Surrogate-model predictions

Calculations on P4/mmm CuAu(110) on F-43m GaAs(111)A with ML-estimated r²SCAN+rVV10 (remark: this method failed a lab check: work of separation) yield a separation work of 1.5 J/m2.
Calculations on R-3m LiPb(10-11) on P-421m AgYTe2(100) with ML-estimated r²SCAN+rVV10 (remark: this method failed a lab check: work of separation) yield a separation work of 0.6 J/m2.
With ML-estimated r²SCAN+rVV10, we obtain for rhombohedral ferric oxide (0001) covered by orthorhombic titanium digermanide (010) (remark: this method failed a lab check: work of separation) a separation work of 1.8 J/m2.
With ML-estimated r²SCAN+rVV10, we obtain for pyrite-type palladium diantimonide (111) covered by hexagonal nickel nitride (0001) a separation work of 2.8 J/m2.
With ML-estimated r²SCAN+rVV10, we obtain for trigonal tin disulfide (0001) covered by rhombohedral bismuth telluride (0001) a separation work of 0.2 J/m2.
With ML-estimated r²SCAN+rVV10, we obtain for monoclinic zirconia(110) covered by cubic magnesium sulfide (100) a separation work of 1.4 J/m2.
Calculations on rhombohedral NaRhO2(10-14) covered by monoclinic Nb2Se(001) with ML-estimated r²SCAN+rVV10 (remark: this method failed a lab check: work of separation) yield a separation work of 1.4 J/m2.
With ML-estimated r²SCAN+rVV10, we obtain for R-3m Ge4As2Te7(0001) on P21/m ZrS3(001) a separation work of 0.3 J/m2.
With ML-estimated r²SCAN+rVV10, we obtain for cubic niobium monoxide (100) covered by B2 HoRh(100) a separation work of 4.2 J/m2.
With ML-estimated r²SCAN+rVV10, we obtain for tetragonal Bi2OS2(001) covered by hexagonal molybdenum mononitride (10-10) (remark: this method failed a lab check: work of separation) a separation work of 1.5 J/m2.
With ML-estimated r²SCAN+rVV10, we obtain for trigonal BaMg2Sb2(10-11) covered by orthorhombic zinc silicon nitride (100) a separation work of 1.3 J/m2.
With ML-estimated r²SCAN+rVV10, we obtain for tetragonal hafnium dihydride (101) covered by hexagonal Ru2B3(10-10) a separation work of 3.8 J/m2.